Calculated results with some random noise added

* baddeleyite-type hafnium oxide, S_O-V_O complex: approximate HSE06 (remark: a level of S_O–v_O may be missing) binding energy of the complex ((S_O-V_O)^{4+} formed from S_O^{2+} + V_O^{2+}, energy cost of separating the pair) 0.88 eV
* 4H-silicon carbide, Ga_Si-F_i complex: approximate HSE06 binding energy of the complex (Fermi energy at the conduction band edge, energy cost of separating the pair) -0.4 eV